Surrogate-model predictions

We ran ML-r²SCAN+rVV10 on P-6m2 WC(10-10) on a P2₁/m Nb₂Se₃(10-1) substrate and found that its work of separation is 0.91 J/m². When Cmcm ZrSi₂(001) on a Pnma P₂O₅(100) substrate is calculated with ML-r²SCAN+rVV10 (remark: this method failed a lab check: work of separation), the work of separation is 0.37 J/m². When I4/mmm MoSi₂(001) on an I4/mcm Hf₂Ge(101) substrate is calculated with ML-r²SCAN+rVV10, the work of separation is 3.47 J/m². We ran ML-r²SCAN+rVV10 on P4/mmm MnPt(110) on a F-43m ZnS(110) substrate (remark: this method failed a lab check: work of separation) and found that its work of separation is 1.24 J/m². When Fd-3m Ti2C(100) on Fm-3m VH2(110) is calculated with ML-r²SCAN+rVV10, the work of separation is 3.77 J/m². When Pm-3n Nb₃Au(100) on a P4/nmm CaHCl(001) substrate is calculated with ML-r²SCAN+rVV10 (remark: this method failed a lab check: work of separation), the work of separation is 0.56 J/m². When Im-3m W(100) on a Pnma CuSbS₂(001) substrate is calculated with ML-r²SCAN+rVV10 (remark: this method failed a lab check: work of separation), the work of separation is 3.12 J/m². When P6₃/mmc NiSb(10-10) on a Fd-3m MgIn₂S₄(100) substrate is calculated with ML-r²SCAN+rVV10 (remark: this method failed a lab check: work of separation), the work of separation is 0.54 J/m². When I4/mmm WSi₂(101) on a Cc Cu₂SnS₃(010) substrate is calculated with ML-r²SCAN+rVV10 (remark: this method failed a lab check: work of separation), the work of separation is 1.85 J/m². When P4/mmm TiAl(101) on a Fm-3m Ir(100) substrate is calculated with ML-r²SCAN+rVV10, the work of separation is 6.01 J/m². When Pa-3 CuS₂(100) on a Fm-3m Mg₂Sn(111) substrate is calculated with ML-r²SCAN+rVV10 (remark: this method failed a lab check: work of separation), the work of separation is 1.03 J/m². We ran ML-r²SCAN+rVV10 on P6/mmm MgB₂(10-11) on a Fm-3m InTe(100) substrate and found that its work of separation is 1.24 J/m².